Estimates for ideal, clean interfaces

Calculations on hexagonal SrAg5(11-21)/L12 ScRh3(111) with estimated r2SCAN+rVV10 yield a work of separation of 2.54 J/m².
Calculations on fcc cobalt(111)/hexagonal cadmium selenide (0001)A with estimated r2SCAN+rVV10 (remark: this method failed a lab check: work of separation) yield a work of separation of 1.63 J/m².
With estimated r2SCAN+rVV10, we obtain for cubic LaZn(110)/trigonal Sb2Te(0001) a work of separation of 1.28 J/m².
Calculations on hexagonal titanium(10-11)/tetragonal trinickel phosphide (110) with estimated r2SCAN+rVV10 yield a work of separation of 4.25 J/m².